# ML estimates for materials that may not exist (not simulated directly)

amorphous P67Ga19Al8Zr6 oxide | ML-r²SCAN (remark: a learned potential made the glass) | dielectric constant κ (static) 5.58
melt-quenched amorphous Ta$_{0.44}$Hf$_{0.31}$Si$_{0.25}$O$_{2.22}$ | ML-r²SCAN (remark: a learned potential made the glass) | dielectric constant κ (static) 12.7
melt-quenched amorphous Ge$_{20}$Se$_{18}$Te$_{62}$ | ML-r²SCAN (remark: a learned potential made the glass) | dielectric constant κ (static) 22.3
amorphous Si66K29B5 oxide | ML-r²SCAN (remark: a learned potential made the glass) | dielectric constant κ (static) 5.38
amorphous Al52Si40Hf8 oxynitride with 30% N | ML-r²SCAN (remark: a learned potential made the glass) | dielectric constant κ (static) 8.7
melt-quenched amorphous Si$_{0.66}$Bi$_{0.34}$O$_{1.83}$ | ML-r²SCAN (remark: a learned potential made the glass) | dielectric constant κ (static) 8.8
amorphous Si59Cr22Ca10La9 oxide | ML-r²SCAN (remark: a learned potential made the glass) | dielectric constant κ (static) 7.7
melt-quenched amorphous Si$_{0.49}$Ge$_{0.18}$Nb$_{0.18}$Ti$_{0.15}$O$_{2.09}$ | ML-r²SCAN (remark: a learned potential made the glass) | dielectric constant κ (static) 7.02
melt-quenched amorphous SiAlO$_{x}$N$_{y}$ (Si:Al = 93:7, O:N = 10:90) | ML-r²SCAN (remark: a learned potential made the glass) | dielectric constant κ (static) 8.4
amorphous La53B47 oxide | ML-r²SCAN (remark: a learned potential made the glass) | dielectric constant κ (static) 15.9
amorphous Zr53Hf34Si13 oxide | ML-r²SCAN (remark: a learned potential made the glass) | dielectric constant κ (static) 19.0
melt-quenched amorphous HfO$_{x}$N$_{y}$ (O:N = 56:44) | ML-r²SCAN (remark: a learned potential made the glass) | dielectric constant κ (static) 24.6
melt-quenched amorphous Y$_{0.31}$Al$_{0.26}$Si$_{0.23}$Hf$_{0.2}$O$_{1.715}$ | ML-r²SCAN (remark: a learned potential made the glass) | dielectric constant κ (static) 12.3
melt-quenched amorphous Al$_{0.43}$Mg$_{0.36}$Ga$_{0.12}$Si$_{0.09}$O$_{1.365}$ | ML-r²SCAN (remark: a learned potential made the glass) | dielectric constant κ (static) 8.7
amorphous Se84B16 oxynitride with 42% N | ML-r²SCAN (remark: a learned potential made the glass) | dielectric constant κ (static) 9.0
melt-quenched amorphous Ge$_{11}$Se$_{70}$Sn$_{19}$ | ML-r²SCAN (remark: a learned potential made the glass) | dielectric constant κ (static) 12.0
melt-quenched amorphous Sn$_{0.56}$Al$_{0.34}$Zr$_{0.1}$O$_{1.83}$ | ML-r²SCAN (remark: a learned potential made the glass) | dielectric constant κ (static) 13.6
amorphous Si40Al35B25 oxynitride with 12% N | ML-r²SCAN (remark: a learned potential made the glass) | dielectric constant κ (static) 5.39
melt-quenched amorphous Ti$_{0.87}$Pb$_{0.13}$O$_{1.87}$ | ML-r²SCAN (remark: a learned potential made the glass) | dielectric constant κ (static) 32.4
melt-quenched amorphous Ga$_{12}$Ge$_{62}$S$_{20}$Sb$_{6}$ | ML-r²SCAN (remark: a learned potential made the glass) | dielectric constant κ (static) 21.8
melt-quenched amorphous Zr$_{0.59}$Ti$_{0.26}$B$_{0.15}$O$_{1.925}$ | ML-r²SCAN (remark: a learned potential made the glass) | dielectric constant κ (static) 21.7
melt-quenched amorphous ZnAlMgHfO$_{x}$N$_{y}$ (Zn:Al:Mg:Hf = 57:19:19:5, O:N = 64:36) | ML-r²SCAN (remark: a learned potential made the glass) | dielectric constant κ (static) 12.5
melt-quenched amorphous Y$_{0.44}$Zr$_{0.35}$Al$_{0.21}$O$_{1.675}$ | ML-r²SCAN (remark: a learned potential made the glass) | dielectric constant κ (static) 18.6
amorphous Ag41In26Se33 | ML-r²SCAN (remark: a learned potential made the glass) | dielectric constant κ (static) 22.9